ML estimates for known or invented materials (not simulated directly).

Compound  Symmetry  Case  Theory  Defect formation enthalpy ΔH_f [eV]
NiCu2O6  P321  neutral O vacancy, O-rich  ML-r2SCAN  0.6
BaCuAlF7  C2/c  neutral missing F atom (v_F), F-rich limit  ML-r2SCAN  4.1
BaCu4Se4  I4/m  neutral Cu vacancy, Cu-rich  ML-r2SCAN  0.5
Ba2ZnO2Cl  R-3m  neutral O vacancy, O-rich  ML-r2SCAN  4.7
Sr2AuCu  P2_1/m  neutral missing Cu atom (v_Cu), Cu-rich limit  ML-r2SCAN  0.2
Sc5GeSe5  C2/m  neutral missing Se atom (v_Se), Se-rich limit  ML-r2SCAN  4.3
Li2Mo3Th4  R3m  neutral Th vacancy, Th-rich  ML-r2SCAN  2.4
V10Ir2Ga3  Pnnm  neutral Ga vacancy, Ga-rich  ML-r2SCAN  3.3
K2HfTeO6  R3  neutral missing O atom (v_O), O-rich limit  ML-HSE06  2.9
CaPbO3  R-3  neutral Pb vacancy, Pb-rich  ML-r2SCAN  7.2
HfSi  C2/m  neutral missing Hf atom (v_Hf), Hf-rich limit  ML-r2SCAN  3.5
MgB2C2  Pmmn  neutral missing C atom (v_C), C-rich limit  ML-r2SCAN  3.8
ZnInGaS4  R-3c  neutral missing In atom (v_In), In-rich limit  ML-r2SCAN  4.9
CuRhS2  R3m  neutral missing S atom (v_S), S-rich limit  ML-r2SCAN  2.2
CsYHf2O6  P-4  neutral O vacancy, O-rich  ML-r2SCAN  6.6
Mg3CaN  Pm-3m  neutral missing Ca atom (v_Ca), Ca-rich limit  ML-r2SCAN  1.7
NaTlAgInSe4  I-4  neutral missing Ag atom (v_Ag), Ag-rich limit  ML-r2SCAN+rVV10  0.9
PdSiO4  Fdd2  neutral missing O atom (v_O), O-rich limit  ML-r2SCAN  1.8
Ra12V4O19  C2/m  neutral missing O atom (Va_O), O-rich limit  ML-r2SCAN  5.5
Cs2Sc3SbSe6  C2/m  neutral missing Se atom (v_Se), Se-rich limit  ML-r2SCAN  3.3
K2Ca(SeO3)2  R-3m  neutral missing Se atom (v_Se), Se-rich limit  ML-r2SCAN  5.0
Li2Rh3Au  R-3m  neutral missing Rh atom (v_Rh), Rh-rich limit  ML-r2SCAN  1.1
GdAg2InO4  P-3m1  neutral missing O atom (v_O), O-rich limit  ML-r2SCAN  3.6
Y10Si8O3  P6/mmm  neutral missing Si atom (v_Si), Si-rich limit  ML-r2SCAN  1.9
KZn2NbSe4  Ama2  neutral missing Zn atom (v_Zn), Zn-rich limit  ML-r2SCAN  1.1
CeTh3S8  I4/mmm  neutral Th vacancy, Th-rich  ML-r2SCAN  9.4
Nb2C  P-3m1  neutral C vacancy, C-rich  ML-r2SCAN  2.9
Sr4HfMn3Ge8Ir2Rh6  P-4m2  neutral missing Sr atom (v_Sr), Sr-rich limit  ML-r2SCAN  3.4
Ta6Ti3Nb11C13  Cm  neutral missing Ti atom (v_Ti), Ti-rich limit  ML-r2SCAN  4.7
Cs3LaMo6O19  R3  neutral missing O atom (v_O), O-rich limit  ML-r2SCAN  4.6
Zn2HfSnW2O12  Pnc2  neutral O vacancy, O-rich  ML-r2SCAN  4.2
Dy4FeGa12  Im-3m  neutral missing Ga atom (v_Ga), Ga-rich limit  ML-r2SCAN  1.1